Approximate values from a learned model (not calculations):

Task: estimate the ML-DFT (r2SCAN) result for Li₂Hf₃Ag₄F₁₈ (No. 35).
Answer: electronic permittivity by r2SCAN 2.48